Estimates, from a fitted model

# ML-estimated band gap [electron volts]; ML-estimated highest phonon frequency [cm⁻¹]; ML-estimated bulk modulus B [GPa]; ML-estimated volume per atom [Å³]; ML-estimated enthalpy of formation [eV atom⁻¹]
MnSbBrO₂ is 2.77 572 43 18.79 -1.52
Li₂.₁Na₀.₉N (lithium sodium nitride) is 1.97 643 41 13.01 -0.32
Co₀.₃Mg₀.₇I₂O₆ is 3.28 844 36 14.31 -0.88
KGe₀.₁Sn₀.₉AuS₃ is 2.34 391 18 26.7 -0.66
Ag2SiSe1.85S1.15 is 2.15 530 48 22.8 -0.40
TlCl₀.₉₆Br₀.₀₄ is 3.30 65.4 23 29.6 -1.06
Cs₁₁GeAs₅ is 0.71 229 16 41.4 -0.53
Ba₃Bi₃S₁₁ (barium bismuth sulfide) is 1.62 381 32 27.3 -1.01